These calculated values have been blurred a little, so none is exact

According to approximate HSE06, the N_O-Ta_Hf complex in polar orthorhombic HfO2 in Pca21 has a defect-pair binding energy for N_O(0) + Ta_Hf(+1) → N_O–Ta_Hf(+1) of 0.16 eV. At the approximate HSE06 level, vacancy-assisted S on N sites (with V_N) in the +2 charge state in wurtzite GaN (remark: The guest and the vacancy have formal charges of one sign, so they may repel, and be kept together only by the definition) shows a rate-limiting migration barrier (within the (0 0 1) plane) of 4.17 eV.